| crystal | theory | remark | work of separation [J/m²] |
|---|---|---|---|
| CoAl(110) on SrHfO3(001) (orthorhombic perovskite structure) | ML-r2SCAN+rVV10 | this method failed a lab check | 1.5 |
| Zn(0001) on PbO(001) (litharge structure) | ML-r2SCAN+rVV10 | this method failed a lab check | 0.4 |
| Cd(0001) on a HfSiO4(100) (zircon structure) substrate | ML-r2SCAN+rVV10 | this method failed a lab check | 0.5 |
| Fe(110) on a Ta2O5(100) (B-type pentoxide structure) substrate | ML-r2SCAN+rVV10 | this method failed a lab check | 1.7 |